Ga3Fe8Pd19 in I-42m, (102) surface by ML-RPBE => N adsorption energy (RPBE) 0.41 eV
KHg2InS4 in I222, (011) surface by ML-DFT (r2SCAN) => adsorption energy E_ads of O at the r2SCAN level 2.00 eV
AuBaTe2(112) surface in I-42d by ML-DFT (r2SCAN) => OH adsorption energy using the regularized-restored SCAN (r²SCAN) functional -0.01 eV
RuAu2Zn5 in I4/mmm, (001) surface by an ML model of the study of adsorption in HSE06 (starting from r2SCAN's structures) => Ead of H using HSE06 -0.05 eV
Ba3SrPt2 in C2/m, (11-1) surface by ML-RPBE => H adsorption energy (RPBE) -0.34 eV
AlIr3(10-10) surface in P321 by ML-RPBE => RPBE adsorption energy of CH3 0.56 eV
NdThSi4 in I-4m2, (112) surface by ML-RPBE => N adsorption energy (RPBE) -0.87 eV
Mg3Pd3Sn2(0001) surface in R3m by an ML model of the study of adsorption in HSE06 (starting from r2SCAN+rVV10's structures) => Ead of S using HSE06 -1.14 eV
GaRh2SnSr(100) surface in P4/nmm by ML-DFT (r2SCAN) => adsorption energy E_ads of Cl at the r2SCAN level -2.14 eV
O3P3TaZr8(100) surface in C2/m by ML-RPBE => O adsorption energy (RPBE) -2.72 eV
Ta5Mo4Cr in P4/mmm, (201) surface by an ML model of the study of adsorption in HSE06 (starting from r2SCAN's structures) => ΔE_ads(NH3) at the HSE06 level -1.09 eV
Mg5AgSn4 in P4/mmm, (112) surface by ML-DFT (r2SCAN) => HCOO adsorption energy using the regularized-restored SCAN (r²SCAN) functional -2.71 eV
Mo6PdTe8(111) surface in P-1 by an ML model of the study of adsorption in HSE06 (starting from r2SCAN's structures) => Ead of H using HSE06 0.05 eV
NiSc7YZn2(112) surface in C2/m by ML-DFT (r2SCAN) => adsorption energy E_ads of F at the r2SCAN level -3.39 eV
Pd3Te8 in Pmma, (100) surface by ML-RPBE => H adsorption energy (RPBE) 0.30 eV
Ba3CaO4 in Pm-3m, (110) surface by an ML model of the study of adsorption in HSE06+D4 (starting from r2SCAN's structures) => HSE06-D4 Ead of F -0.04 eV